Estimates from a network trained on simulations for known or invented materials (not first-principles results)

ML-r²SCAN+rVV10 with HSE06 band edges run on P42/nmc ZrO2(001) on Fm-3m CaO(100) finished: valence band lineup (ZrO₂ measured from CaO) = -1.94 eV
ML-r²SCAN+rVV10 with HSE06 band edges run on Sr₂B₂O₅(001)/ZnAl₂O₄(100) heterointerface finished: valence band lineup (Sr₂B₂O₅ measured from ZnAl₂O₄) = 0.49 eV
ML-r²SCAN+rVV10 with HSE06 band edges run on orthorhombic CaSnO₃(010)/ZnGa₂Te₄(100) heterointerface finished: valence band lineup (CaSnO₃ measured from ZnGa₂Te₄) = -1.64 eV
ML-r²SCAN+rVV10 with HSE06 band edges run on BaCu₂O₂(001)/cubic CdS(100) heterointerface, fit 2 finished: valence band lineup (BaCu₂O₂ measured from CdS) = 0.87 eV
ML-r²SCAN+rVV10 with HSE06 band edges run on MgGeAs₂(001)/CuGaO₂(011̄2) heterointerface finished: valence band lineup (MgGeAs₂ measured from CuGaO₂) = 0.96 eV
ML-r²SCAN+rVV10 with HSE06 band edges run on CdP₂(100)/PtS(101) heterointerface finished: valence band lineup (CdP₂ measured from PtS) = -0.08 eV
ML-r²SCAN+rVV10 with HSE06 band edges run on P-3m1 MgAl2C2(0001) on Cmcm Ta3N5(110) finished: valence band lineup (MgAl₂C₂ measured from Ta₃N₅) = 1.30 eV
ML-r²SCAN+rVV10 with HSE06 band edges run on MgGeAs₂(110)/orthorhombic perovskite BaTiO₃(010) heterointerface finished: valence band lineup (MgGeAs₂ measured from BaTiO₃) = 3.32 eV
ML-r²SCAN+rVV10 with HSE06 band edges run on Cu₂O(111)/BP(111)B heterointerface finished: valence band lineup (Cu₂O measured from BP) = -0.45 eV
ML-r²SCAN+rVV10 with HSE06 band edges run on InGaSb₂(100) [zincblende (110)]/CsS(101) heterointerface, fit 4 finished: valence band lineup (InGaSb₂ measured from CsS) = 1.36 eV
ML-r²SCAN+rVV10 with HSE06 band edges run on P21/c SrNb2O6(010) on I41/amd Mg2NF(101), fit 2 finished: valence band lineup (SrNb₂O₆ measured from Mg₂NF) = -2.57 eV
ML-r²SCAN+rVV10 with HSE06 band edges run on triclinic HfZrO₄(001) [baddeleyite (001)]/SiC(110) [F4̄3m] heterointerface finished: valence band lineup (HfZrO₄ measured from SiC) = -2.22 eV
ML-r²SCAN+rVV10 with HSE06 band edges run on cubic CuI(110)/GdNbO₄(110) heterointerface (remark: 4f levels left out) finished: valence band lineup (CuI measured from GdNbO₄) = 2.23 eV
ML-r²SCAN+rVV10 with HSE06 band edges run on Cmcm CaPtO3(011) on Im-3 IrAs3(100) finished: valence band lineup (CaPtO₃ measured from IrAs₃) = -1.77 eV
ML-r²SCAN+rVV10 with HSE06 band edges run on GeS(100)/PbBr₂(001) heterointerface finished: valence band lineup (GeS measured from PbBr₂) = 1.76 eV
ML-r²SCAN+rVV10 with HSE06 band edges run on Sr₃As₄(010)/Ba₂OTe(001) heterointerface finished: valence band lineup (Sr₃As₄ measured from Ba₂OTe) = 0.89 eV
ML-r²SCAN+rVV10 with HSE06 band edges run on SrNb₂O₆(010)/Si₃Ge(112) [diamond structure (110)] heterointerface finished: valence band lineup (SrNb₂O₆ measured from Si₃Ge) = -3.93 eV
ML-r²SCAN+rVV10 with HSE06 band edges run on BaF₂(110)/Li₂S(110) heterointerface, fit 3 finished: valence band lineup (BaF₂ measured from Li₂S) = -4.37 eV
ML-r²SCAN+rVV10 with HSE06 band edges run on CuSbS₂(100)/NbO₂(100) heterointerface finished: valence band lineup (CuSbS₂ measured from NbO₂) = 0.06 eV
ML-r²SCAN+rVV10 with HSE06 band edges run on hexagonal BN(0001)/Si₂N₂O(110) heterointerface finished: valence band lineup (BN measured from Si₂N₂O) = 0.46 eV
ML-r²SCAN+rVV10 with HSE06 band edges run on NdBO₃(101)/BeTe(111)B heterointerface, fit 2 (remark: 4f levels left out) finished: valence band lineup (NdBO₃ measured from BeTe) = -3.46 eV
ML-r²SCAN+rVV10 with HSE06 band edges run on NdB₃O₆(101̄)/CuGaS₂(110) heterointerface (remark: 4f levels left out) finished: valence band lineup (NdB₃O₆ measured from CuGaS₂) = -2.64 eV
ML-r²SCAN+rVV10 with HSE06 band edges run on CsPbCl₃(100)/Ca₄Al₆O₁₃(100) heterointerface finished: valence band lineup (CsPbCl₃ measured from Ca₄Al₆O₁₃) = 2.57 eV
ML-r²SCAN+rVV10 with HSE06 band edges run on Ima2 Ca2Al2O5(010) on F-43m BeTe(110) finished: valence band lineup (Ca₂Al₂O₅ measured from BeTe) = -2.97 eV